Output of a DFT surrogate (not first-principles results)

compound & method & remark & result \\
\hline
Al$_{0.0625}$Ga$_{0.9375}$As$_{0.1875}$Sb$_{0.8125}$–Si$_{0.09375}$Ge$_{0.78125}$Sn$_{0.125}$ heterointerface, strained to GaSb (110) & ML-HSE06+SOC & this method failed a lab check & CBO (Si$_{0.09375}$Ge$_{0.78125}$Sn$_{0.125}$ relative to Al$_{0.0625}$Ga$_{0.9375}$As$_{0.1875}$Sb$_{0.8125}$) -0.72 eV \\
In$_{0.75}$Ga$_{0.25}$As$_{0.4375}$P$_{0.5625}$–GaAs$_{0.5}$Sb$_{0.5}$ heterointerface, strained to GaSb (001) & ML-HSE06+SOC & this method failed a lab check & CBO (GaAs$_{0.5}$Sb$_{0.5}$ relative to In$_{0.75}$Ga$_{0.25}$As$_{0.4375}$P$_{0.5625}$) 0.17 eV \\